{"compound": "SrMg14Ga2Sb7P21N2", "space_group": "P-1", "method": "ML-DFT (r2SCAN)", "electronic permittivity by r2SCAN": 9}
{"compound": "Cs4Mg3BH11", "space_group": "P-1", "method": "ML-hybrid DFT (HSE06)", "electronic permittivity": 3.0}
{"compound": "NdAuS2", "space_group": "R-3m", "method": "ML-r2SCAN and r2SCAN+rVV10", "electronic permittivity": 5.5}
{"compound": "Ti3HfO8", "space_group": "P2/m", "method": "ML-DFT (r2SCAN)", "electronic permittivity": 6.2}
{"compound": "LuAu2ScS4", "space_group": "Pmc21", "method": "ML-hybrid DFT (HSE06)", "electronic permittivity": 6.7}
{"compound": "Na3TiO3Br", "space_group": "Pmn2_1", "method": "ML-DFT (r2SCAN)", "electronic permittivity": 2.7}
{"compound": "RbNd2CuS4", "space_group": "Cmcm", "method": "ML-DFT (r2SCAN)", "electronic permittivity": 5.9}
{"compound": "Cs3SbSe4", "space_group": "R3c", "method": "ML-HSEsol", "electronic permittivity": 3.8}
{"compound": "NaLiPd2F6", "space_group": "R3", "method": "ML-hybrid DFT (HSE06)", "electronic permittivity": 2.7}
{"compound": "Cd2P3Cl", "space_group": "C2/c", "method": "ML-hybrid DFT (HSE06)", "electronic permittivity": 7.4}
{"compound": "SrSi7Sn3Br22", "space_group": "Pnma", "method": "ML-DFT (r2SCAN)", "electronic permittivity by r2SCAN": 4.0}
{"compound": "ZnB2O4 (zinc metaborate)", "space_group": "Imma", "method": "ML-r2SCAN and HSE06", "electronic permittivity": 3.1}
{"compound": "MgHfF6", "space_group": "R-3", "method": "ML-DFT (r2SCAN)", "electronic permittivity": 2.0}
{"compound": "TiPdPb", "space_group": "F-43m", "method": "ML-DFT (r2SCAN)", "electronic permittivity": 25}
{"compound": "CuH28C38O13", "space_group": "P21/c", "method": "ML-HSE06, on the structure from r2SCAN", "electronic permittivity in HSE06": 2.9}
{"compound": "NaGeAsTe", "space_group": "Pca2_1", "method": "ML-DFT (r2SCAN)", "electronic permittivity by r2SCAN": 8}
{"compound": "BaIn2Se2S2", "space_group": "Cccm", "method": "ML-r2SCAN and r2SCAN+rVV10", "electronic permittivity": 5.3}
{"compound": "BeIn4S7", "space_group": "C2/m", "method": "ML-DFT (r2SCAN)", "electronic permittivity by r2SCAN": 7.2}
{"compound": "Zn8TeSe2O5", "space_group": "I-4", "method": "ML-DFT (r2SCAN)", "electronic permittivity by r2SCAN": 5.8}
{"compound": "Bi3MoO7", "space_group": "C222_1", "method": "ML-hybrid DFT (HSE06)", "electronic permittivity": 7.4}
{"compound": "NaZn3F7", "space_group": "C2/c", "method": "ML-hybrid DFT (HSE06)", "electronic permittivity": 2.1}
{"compound": "InSi2Sb", "space_group": "Pmn21", "method": "ML-DFT (r2SCAN)", "electronic permittivity": 13}
{"compound": "CuAlTeSe", "space_group": "Cc", "method": "ML-DFT (r2SCAN)", "electronic permittivity by r2SCAN": 7.9}
{"compound": "LiLuTe2", "space_group": "P-3m1", "method": "ML-HSEsol", "electronic permittivity": 7.4}